Estimated by a model fitted to DFT

Calculations on the F–Cu complex (F_O–Cu_i) in monoclinic zirconia [P2_1/c] with ML-predicted HSE yield a complex binding energy (F_O^0 + Cu_i^1- + e⁻ ⇌ (F_O–Cu_i)^2-, energy cost of separating the pair) of 0.5 eV.
Calculations on the Al–S complex (AlIn–SO) in bixbyite indium oxide [Ia-3] with surrogate HSE yield a complex binding energy (Al_In^0 + S_O^2+ ⇌ (Al_In–S_O)^2+, energy cost of separating the pair) of 0.76 eV.
With estimated HSE, we obtain for the P–Fe complex (P_N–Fe_i) in GaN (gallium nitride) a complex binding energy (P_N^0 + Fe_i^0 ⇌ (P_N–Fe_i)^0, energy cost of separating the pair) of 0.23 eV.
With ML-estimated HSE, we obtain for the B–S complex (BCa–SF) in fluorite calcium fluoride a complex binding energy (B_Ca^2+ + S_F^3+ ⇌ (B_Ca–S_F)^5+, energy cost of separating the pair) of 0.86 eV.
Calculations on Mg on Zn's site next to Y on Zn's site in wurtzite ZnO [P63mc] with ML-estimated HSE yield a complex binding energy (Fermi level at the conduction band minimum, energy cost of separating the pair) of 0.01 eV.
Calculations on the Zr–Ni complex (Zr_Hf–Ni_i) in monoclinic hafnium oxide with ML-predicted HSE yield a complex binding energy (Zr_Hf^0 + Ni_i^3+ ⇌ (Zr_Hf–Ni_i)^3+, energy cost of separating the pair) of 0 eV.
Calculations on the Ag–W complex (AgSi–WSi) in Si2N2O (disilicon dinitride oxide) [Cmc2_1] with ML-HSE yield a complex binding energy (Ag_Si^1- + W_Si^2+ ⇌ (Ag_Si–W_Si)^1+, energy cost of separating the pair) of 1.94 eV.
Calculations on the B–Lu complex (BSi–LuSi) in beta-silicon nitride with estimated HSE yield a complex binding energy (B_Si^0 + Lu_Si^1- ⇌ (B_Si–Lu_Si)^1-, energy cost of separating the pair) of 0.9 eV.
Calculations on the Mg–Si complex (MgZr–SiHf) in ordered Hf0.5Zr0.5O2 [Pc] (ordered alloy phase) with surrogate HSE yield a complex binding energy (Fermi level at the conduction band minimum, energy cost of separating the pair) of -0.22 eV.
Calculations on the N–Ni complex (N_i–Ni_i) in Si (silicon) with estimated HSE yield a complex binding energy (Fermi level in the middle of the gap, energy cost of separating the pair) of 0.76 eV.
With ML-HSE, we obtain for the Ag–Ti complex (AgC–TiSi) in 4H-silicon carbide a complex binding energy (Ag_C^1- + Ti_Si^0 ⇌ (Ag_C–Ti_Si)^1-, energy cost of separating the pair) of 1.24 eV.
Calculations on Sn on Al's site next to Ti on Al's site in wurtzite AlN [P63mc] with ML-HSE yield a complex binding energy (Sn_Al^1- + Ti_Al^0 ⇌ (Sn_Al–Ti_Al)^1-, energy cost of separating the pair) of 0.7 eV.